Predictions of a model fitted to DFT (not simulated directly)

## As3Cs12F8Pa [P1]
ML-r²SCAN+rVV10 results
m_h: 4.2 m₀